Output of a DFT surrogate for materials that may not exist (not simulated directly)

[ML-r²SCAN+rVV10 with HSE06 band edges] SnO2(110) with a Zn(0001) overlayer: n-type Schottky barrier height = -0.43 eV
[ML-r²SCAN+rVV10 with HSE06 band edges] LaScO3(010) with an Y(0001) overlayer: n-type Schottky barrier height = 1.60 eV
[ML-r²SCAN+rVV10 with HSE06 band edges] Sn-terminated CaSnO3(010) with a V(110) overlayer: n-type Schottky barrier height = 0.52 eV
[ML-r²SCAN+rVV10 with HSE06 band edges] ZnAl2O4(001) with a Pb(111) overlayer: n-type Schottky barrier height = 2.32 eV
[ML-r²SCAN+rVV10 with HSE06 band edges] AlN(10−10) with an Ir(111) overlayer: n-type Schottky barrier height = 3.46 eV
[ML-r²SCAN+rVV10 with HSE06 band edges] LaOBr(001) with a Fe(110) overlayer: n-type Schottky barrier height = 1.29 eV
[ML-r²SCAN+rVV10 with HSE06 band edges] 4H-structured SiC(10−10) with a CuPd(110) overlayer: n-type Schottky barrier height = 1.86 eV
[ML-r²SCAN+rVV10 with HSE06 band edges] LaAlO3(10−14) with a Ga(010) overlayer: n-type Schottky barrier height = 1.44 eV
[ML-r²SCAN+rVV10 with HSE06 band edges] Pb(001) on CaTiO3(001) (orthorhombic perovskite structure): n-type Schottky barrier height = 0.31 eV
[ML-r²SCAN+rVV10 with HSE06 band edges] Pd(001) on NaF(110) (rock salt structure): n-type Schottky barrier height = 4.05 eV
[ML-r²SCAN+rVV10 with HSE06 band edges] polar orthorhombic hafnia-structured HfO2(210) with a Pd(001) overlayer: n-type Schottky barrier height = 3.30 eV
[ML-r²SCAN+rVV10 with HSE06 band edges] Mo(110) on CaSnO3(001) (orthorhombic perovskite structure): n-type Schottky barrier height = 0.17 eV
[ML-r²SCAN+rVV10 with HSE06 band edges] MgF2(100) with a Cu3Au(111) overlayer: n-type Schottky barrier height = 2.90 eV
[ML-r²SCAN+rVV10 with HSE06 band edges] Be(0001) on ZrO2(101) (tetragonal zirconia structure): n-type Schottky barrier height = 1.59 eV
[ML-r²SCAN+rVV10 with HSE06 band edges] Zn(0001) on AlN(11−20) (wurtzite structure): n-type Schottky barrier height = 2.65 eV
[ML-r²SCAN+rVV10 with HSE06 band edges] CdF2(110) with a Mg(0001) overlayer: n-type Schottky barrier height = -0.16 eV